Estimates for ideal, clean interfaces

- WB$_2$(0001) [P6$_3$/mmc] on a LaCu$_2$(10$\bar{1}$1) [P6/mmm] substrate: surrogate r2SCAN+rVV10 interfacial work of separation 3.25 J m-2